Estimated by a model fitted to DFT

Task: estimate the ML-r²SCAN+rVV10 result for trigonal SrZn₂As₂(0001) deposited on rhombohedral RbYS₂(0001).
Answer: work of separation 0.27 J/m²

Q: What does ML-r²SCAN+rVV10 give for cubic MgPd(110) deposited on orthorhombic CuTe(001)?
A: The work of separation is 0.98 J/m².

Q: What does ML-r²SCAN+rVV10 give for Ni(111) in contact with V-terminated VB₂(0001) (aluminium diboride structure) (remark: this method has passed no lab check, and failed one on pairs that react)?
A: The work of separation is 5.47 J/m².

Q: What does ML-r²SCAN+rVV10 give for Pm-3m FeNi3(100) on P4/mmm CuAu(001)?
A: The work of separation is 4 J/m².

Task: estimate the ML-r²SCAN+rVV10 result for cubic TiRe(110) deposited on cubic TiN(100).
Answer: work of separation 3.05 J/m²

Q: What does ML-r²SCAN+rVV10 give for orthorhombic TiGe₂(111) deposited on cubic Mo₃Si(100)?
A: The work of separation is 3.7 J/m².

Task: estimate the ML-r²SCAN+rVV10 result for P42/mnm V8N(100) on R3m GeTe(11-20) (remark: this method failed a lab check: work of separation).
Answer: work of separation 2.99 J/m²

Q: What does ML-r²SCAN+rVV10 give for Fm-3m ScB12(100) on Fd-3m YNi2(100)?
A: The work of separation is 4.42 J/m².

Task: estimate the ML-r²SCAN+rVV10 result for Os(0001) in contact with BaSO₄(100) (baryte structure) (remark: this method failed a lab check: a work of adhesion's change between two substrates).
Answer: work of separation 0.65 J/m²

Q: What does ML-r²SCAN+rVV10 give for tetragonal CuAu(101) deposited on cubic YSe(100)?
A: The work of separation is 1.85 J/m².

Task: estimate the ML-r²SCAN+rVV10 result for cubic Mo(110) deposited on cubic RuAl(110).
Answer: work of separation 5.01 J/m²

Q: What does ML-r²SCAN+rVV10 give for cubic ScPt₃(111) deposited on cubic HfIr₃(111)?
A: The work of separation is 5.37 J/m².

Q: What does ML-r²SCAN+rVV10 give for trigonal MgAl₂C₂(0001) deposited on rhombohedral Ba₂BiSbO₆(10-11)?
A: The work of separation is 1.16 J/m².

Q: What does ML-r²SCAN+rVV10 give for Pm-3n Mo3Si(110) on Pnnm FeP2(010) (remark: this method failed a lab check: work of separation)?
A: The work of separation is 3.94 J/m².

Q: What does ML-r²SCAN+rVV10 give for R-3m RbHoSe2(0001) on P-3m1 Ag2BaS2(0001)?
A: The work of separation is 0.67 J/m².

Q: What does ML-r²SCAN+rVV10 give for hexagonal ZrB₂(0001) deposited on cubic ZrRu(111)?
A: The work of separation is 5.36 J/m².

Task: estimate the ML-r²SCAN+rVV10 result for Fm-3m InTe(110) on Cmcm ZrSi(010).
Answer: work of separation 0.99 J/m²

Q: What does ML-r²SCAN+rVV10 give for Pb(111) in contact with ReB₂(11−20) (rhenium diboride structure) (remark: this method has passed no lab check, and failed one on pairs that react)?
A: The work of separation is 2.14 J/m².

Q: What does ML-r²SCAN+rVV10 give for orthorhombic Ag₂BaSnS₄(010) deposited on cubic AlP(111)B?
A: The work of separation is 1.46 J/m².

Q: What does ML-r²SCAN+rVV10 give for hexagonal Nb₃S₄(10-10) deposited on orthorhombic GeSe(001) (remark: this method failed a lab check: work of separation)?
A: The work of separation is 0.97 J/m².

Q: What does ML-r²SCAN+rVV10 give for Im-3m Mo(110) on P63/mmc Mo2GaC(0001)?
A: The work of separation is 5.77 J/m².

Task: estimate the ML-r²SCAN+rVV10 result for K(110) on PbF2(111) (fluorite structure) (remark: this method failed a lab check: a work of adhesion's change between two substrates).
Answer: work of separation 0.59 J/m²

Task: estimate the ML-r²SCAN+rVV10 result for cubic LaMg₃(110) deposited on hexagonal Ti₂InN(0001).
Answer: work of separation 2.75 J/m²

Q: What does ML-r²SCAN+rVV10 give for Al₃Sc(111) in contact with MoB₂(10−14) (rhombohedral MoB₂ structure) (remark: this method has passed no lab check, and failed one on pairs that react)?
A: The work of separation is 3.15 J/m².

Task: estimate the ML-r²SCAN+rVV10 result for cubic HoTe(100) deposited on hexagonal NbN(10-12).
Answer: work of separation 2.74 J/m²

Task: estimate the ML-r²SCAN+rVV10 result for orthorhombic NbB(111) deposited on trigonal BaMg₂Bi₂(10-11) (remark: this method failed a lab check: work of separation).
Answer: work of separation 1.63 J/m²

Q: What does ML-r²SCAN+rVV10 give for Os(0001) in contact with In₂O₃(0001) (corundum structure) (remark: this method failed a lab check: a work of adhesion's change between two substrates)?
A: The work of separation is 1.26 J/m².

Q: What does ML-r²SCAN+rVV10 give for P63/mmc AlTi4N3(0001) on Fm-3m SrF2(110) (remark: this method failed a lab check: work of separation)?
A: The work of separation is 0.6 J/m².

Q: What does ML-r²SCAN+rVV10 give for tetragonal PdHg(101) deposited on cubic TaN(100)?
A: The work of separation is 1.96 J/m².

Task: estimate the ML-r²SCAN+rVV10 result for I4/mmm In(101) on P6/mmm LaCu2(0001).
Answer: work of separation 2.05 J/m²

Q: What does ML-r²SCAN+rVV10 give for I41/amd ScVO4(100) on I41/amd ZrSiO4(100)?
A: The work of separation is 2.02 J/m².

Q: What does ML-r²SCAN+rVV10 give for cubic Al(110) deposited on hexagonal Re(0001)?
A: The work of separation is 3.62 J/m².